Within ML-HSE06 with spin–orbit coupling, GaP/Al₀.₁₈₇₅In₀.₈₁₂₅As, coherently strained to (001)-oriented GaSb (remark: this method failed a lab check) is found to have a valence-band offset (GaP minus In₀.₈₁₂₅Al₀.₁₈₇₅As) of 0.21 eV. SrSnO₃/Bi₀.₅La₀.₅ScO₃, coherently strained to (001)-oriented LaScO₃ was studied in an ML model of a dielectric-dependent hybrid with spin–orbit coupling (remark: this method failed a lab check), where its valence-band offset (SrSnO₃ minus La₀.₅Bi₀.₅ScO₃) equals -1.37 eV. the Li₂MgBeP₂ (110) surface (I4̄2d, no. 122) was studied in ML-r2SCAN, where its surface energy per unit area equals 0.72 J/m². Within ML-r²SCAN+rVV10 with HSE06 band edges, Fm-3m Pt(110) on P-4m2 Si3Ge(110) [diamond structure (100)] (remark: this method failed a lab check) is found to have a barrier height Φ_Bn of 0.49 eV. SrNb₄O₁₁ (P6₃22, no. 182) was studied in ML-r2SCAN, where its static dielectric constant ε_0 equals 118. glassy In₀.₅₉Ga₀.₂₇Hf₀.₁₄O₁.₅₇ was studied in ML-r²SCAN+rVV10 (remark: a learned potential made the glass), where its elastic modulus equals 114 GPa. BaY₂PdO₅ (P4/mbm, no. 127) (absolute temperature 300 K) was studied in ML-r2SCAN, where its monoisotopic lattice thermal conductivity equals 3.18 W m⁻¹ K⁻¹. Within ML-r²SCAN+rVV10 with HSE06 band edges, BeO(101̄0) contacted by Pt(100) (remark: this method failed a lab check) is found to have a barrier height Φ_Bn of 5.58 eV. Sr₂TmNbSe₆ (P2₁/c, no. 14) (absolute temperature 300 K) was studied in ML-r2SCAN, where its monoisotopic lattice thermal conductivity equals 1.10 W m⁻¹ K⁻¹. Within an ML model of the study of a defect (r²SCAN, against HSE06's band edges), a H interstitial defect (Hᵢ) in CuSCN (R3m, no. 160) (remark: further charges may be stable) is found to have a defect formation energy E_f (E_F at midgap, most favorable chemical potentials) of 0.79 eV. rutile-structured ZnF₂(110) with a TiAl(101) overlayer was studied in ML-r²SCAN+rVV10 with HSE06 band edges, where its barrier height Φ_Bn equals 1.19 eV. Ca₃BiP (Pnma, no. 62) was studied in ML-r²SCAN+rVV10 (remark: without LO-TO splitting), where its highest-frequency Γ mode without LO–TO splitting equals 327 cm^-1.